Properties predicted by machine learning for possibly hypothetical materials:

## TlMn2InCl6 (C2/c)
ML-r2SCAN+U+rVV10 results
E_form: -1.34 eV/atom

## Li2InAlSe2S2 (C2), neutral Se vacancy, Se-rich
ML-r2SCAN results
E_f: 2.74 eV

## Ba24PN15(10-14) slab (R-3)
ML-r2SCAN results
surface energy σ: 0.40 J m-2

## InxGa1−xAs (x = 0.625)/AlxGa1−xAs (x = 0.125) heterostructure on ZnS0.25Te0.75(110)
ML-HSE06+SOC results
remark: this method failed a lab check
E_c(second layer) - E_c(first layer): 0.18 eV

## Re(0001) on SiO2(0001) (quartz structure)
ML-r2SCAN+rVV10 with HSE06 band edges results
n-type Schottky barrier: 2.69 eV

## Ce4AlZnSi2 (C2/m), (20-1) surface
ML-r2SCAN results
surface energy σ: 0.96 J m-2

## Fm-3m CsH(100) on P6/mmm HfB2(0001)
ML-r2SCAN+rVV10 results
remark: this method failed a lab check
work of separation: 1.02 J m-2

## YbPuSi2O7 (C2), Pu–Yb exchange defect, charge: 0
ML-r2SCAN+U results
total energy change on exchanging the positions of two nearby atoms: 0.62 eV

## KScIn2F6 (Fm-3m)
ML-r2SCAN results
electron effective mass m*: 0.58 m0

## Ba5Ta2O9Cl2 (P63/mmc), N_Cl center
ML-r2SCAN with HSE06 band edges results
remark: further charges may be stable
acceptor ionization energy (0/-): 2.40 eV

## amorphous SiGaOxNy (Si:Ga = 77:23, O:N = 61:39)
ML-r2SCAN results
remark: a learned potential made the glass
static relative permittivity ε_r: 6.97

## MgAlBO4 (P3)
ML-DD-r2SCANH with spin-orbit coupling results
predicted VBM–CBM gap: 9.27 eV

## RbNa2PO4 (Pna21)
ML-r2SCAN results
remark: without LO-TO splitting
highest optical phonon frequency at Γ: 1076 1/cm

## ZnGeAs2 (100) [I-42d]/Ca2Nb2O7 (110) [Fd-3m] heterointerface
ML-r2SCAN+rVV10 with HSE06 band edges results
E_v(film) - E_v(substrate): 2.30 eV

## Ca2ZnTe2Se(100) slab (Cmc21), from the bulk band edges
ML-r2SCAN+rVV10 results
E_vac − E_VBM: 5.28 eV

## B2MgGa4 (P63/mmc)
ML-r2SCAN results
elastic shear modulus: 45.0 GPa

## MgIr2 on a 4H-SiC (0001) substrate
ML-r2SCAN with HSE06 band edges results
remark: this method failed a lab check
n-type Schottky barrier: 1.36 eV

## Sc2S3 (C2/m), F on S's site
ML-HSE06 results
remark: further charges may be stable
charge-state transition level (+/0) referenced to the VBM: 1.93 eV

## SrCa7Fe3NiAg2 (P-3m1)
ML-r2SCAN results
plasma energy ħω_p: 2.25 eV

## SrHfxTi1−xO3 (x = 0.25)/NaTaO3 heterostructure on KTaO3(001)
an ML model of a dielectric-dependent hybrid+SOC results
remark: this method failed a lab check
E_v(first layer) - E_v(second layer): 0.21 eV

## fcc ruthenium, dilute solid solution of silicon
ML-r2SCAN results
solution enthalpy referenced to the pure solute element: -0.69 eV

## film of Zn (0001) on B2O3 (01−11) (trigonal boria type)
ML-r2SCAN+rVV10 results
remark: this method failed a lab check
work of separation: 0.26 J m-2

## TaCr2B6 (P6/mmm), B–Cr exchange defect, charge: 0
ML-r2SCAN results
total energy change on exchanging the positions of two nearby atoms: 5.81 eV

## TiNi9Al2 (P4/mmm)
ML-r2SCAN results
plasma energy ħω_p: 2.91 eV

## Fr3Sr5Mo3F2 (P4/nmm)
ML-r2SCAN results
elastic shear modulus: 9.7 GPa

## Cs2O2 (Immm), interstitial B
an ML model of the study of a defect (r2SCAN+rVV10, against HSE06's band edges) results
remark: further charges may be stable
defect formation energy (DFE) with E_F at the center of the band gap, under defect-favoring growth conditions: 3.88 eV

## Hf3RhN (Pm-3m)
ML-r2SCAN results
elastic shear modulus: 96 GPa

## amorphous Zr33Se67
ML-r2SCAN+rVV10 results
remark: a learned potential made the glass
elastic modulus: 43.6 GPa

## Pb3Y2Si3S12 (Pmc21)
ML-r2SCAN results
electron effective mass m*: 1.21 m0

## amorphous Ge39Sb31Te30
ML-HSE06 results
remark: a learned potential made the glass
predicted electronic gap not counting tail states: 1.20 eV

## amorphous In0.54Ga0.25W0.21O1.815
ML-r2SCAN+rVV10 results
remark: a learned potential made the glass
elastic modulus: 88 GPa

## BaCa2ZnO4 (Cmcm)
ML-r2SCAN results
elastic shear modulus: 56 GPa